Surrogate-model predictions

I4/m Ti5Te4(100) on F-43m CuCl(110) / ML-estimated r2SCAN+rVV10 (remark: this method failed a lab check: work of separation) / interface separation energy: 0.5 J m-2
film of Al(110) on NbTe4(100) / ML-estimated r2SCAN+rVV10 / interface separation energy: 0.8 J m-2
film of NbPd3(001) on LaH2(110) / ML-estimated r2SCAN+rVV10 / interface separation energy: 2.2 J m-2
Pb(001) bonded to W-terminated W2B(001) / ML-estimated r2SCAN+rVV10 (remark: this method has passed no lab check, and failed one on pairs that react) / work of interfacial separation per unit area: 2.2 J m-2
film of Y2C(0001) on α-W(110) / ML-estimated r2SCAN+rVV10 / interface separation energy: 3.2 J m-2
Im-3m Mo(111) on Cmcm ZrGe2(010) / ML-estimated r2SCAN+rVV10 / interface separation energy: 3.9 J m-2
film of In(001) on monoclinic MoO2(010) / ML-estimated r2SCAN+rVV10 / interface separation energy: 1 J m-2
film of ZrN(100) on MgCl2(0001) / ML-estimated r2SCAN+rVV10 (remark: this method failed a lab check: work of separation) / interface separation energy: 0.6 J m-2
film of NiS(11-20) on PrCd(100) / ML-estimated r2SCAN+rVV10 / interface separation energy: 3.5 J m-2
film of RhSi(100) on Ni(110) / ML-estimated r2SCAN+rVV10 / interface separation energy: 4.2 J m-2
La(001) on LaScO3(001) (orthorhombic perovskite structure) / ML-estimated r2SCAN+rVV10 (remark: this method failed a lab check: a work of adhesion's change between two substrates) / work of interfacial separation per unit area: 1.4 J m-2
film of BaNb7O9(001) on MgF2(100) / ML-estimated r2SCAN+rVV10 (remark: this method failed a lab check: work of separation) / interface separation energy: 0.7 J m-2
film of RbHoO2(0001) on Rb2PtCl6(111) / ML-estimated r2SCAN+rVV10 / interface separation energy: 0.5 J m-2
film of Nb5Si3(110) on Mo3Ga(110) / ML-estimated r2SCAN+rVV10 / interface separation energy: 4.8 J m-2
film of Zr5Ge3(10-10) on ZrB2(10-11) / ML-estimated r2SCAN+rVV10 / interface separation energy: 3.9 J m-2
film of La10Si8O3(10-10) on RuO2(101) / ML-estimated r2SCAN+rVV10 / interface separation energy: 3.2 J m-2
Sr(111) bonded to β-silicon nitride-type Si3N4(10−10) / ML-estimated r2SCAN+rVV10 (remark: this method failed its lab check) / work of interfacial separation per unit area: 1.4 J m-2
film of α-W(111) on HfMo2(100) / ML-estimated r2SCAN+rVV10 / interface separation energy: 5.9 J m-2
film of Au(100) on Rb2PtCl6(111) / ML-estimated r2SCAN+rVV10 (remark: this method failed a lab check: work of separation) / interface separation energy: 0.5 J m-2
I4/m Ti5Se4(110) on I4/mcm RbN3(112) / ML-estimated r2SCAN+rVV10 (remark: this method failed a lab check: work of separation) / interface separation energy: 0.5 J m-2
I4/mcm V5Si3(110) on I222 Ag2BaSnS4(001) / ML-estimated r2SCAN+rVV10 (remark: this method failed a lab check: work of separation) / interface separation energy: 2.7 J m-2
film of Zr3Si(110) on Nb2AlC(0001) / ML-estimated r2SCAN+rVV10 / interface separation energy: 4.3 J m-2
Pnma IrSi(011) on Im-3m Mo(110) / ML-estimated r2SCAN+rVV10 / interface separation energy: 4.3 J m-2
Fd-3m Fe3O4(111) on Fm-3m TiC(100) / ML-estimated r2SCAN+rVV10 / interface separation energy: 2.8 J m-2
film of RbLaO2(0001) on Na2S(110) / ML-estimated r2SCAN+rVV10 / interface separation energy: 0.2 J m-2
film of Nb2GaC(0001) on ZrTe2(0001) / ML-estimated r2SCAN+rVV10 / interface separation energy: 2 J m-2
film of Ti2O(01-11) on CdF2(110) / ML-estimated r2SCAN+rVV10 (remark: this method failed a lab check: work of separation) / interface separation energy: 2.3 J m-2
film of ScGe(010) on IrGe(001) / ML-estimated r2SCAN+rVV10 / interface separation energy: 2.5 J m-2
P63/mcm Y5Ge3(0001) on P63/mmc Li3P(10-10) / ML-estimated r2SCAN+rVV10 (remark: this method failed a lab check: work of separation) / interface separation energy: 1.5 J m-2
film of Pr(0001) on ScAlO3(110) / ML-estimated r2SCAN+rVV10 (remark: this method failed a lab check: work of separation) / interface separation energy: 1.7 J m-2
film of TaN(11-20) (P-62m) on PrMg(100) / ML-estimated r2SCAN+rVV10 / interface separation energy: 3.2 J m-2
film of MgO(100) on LiO(10-10) / ML-estimated r2SCAN+rVV10 / interface separation energy: 1 J m-2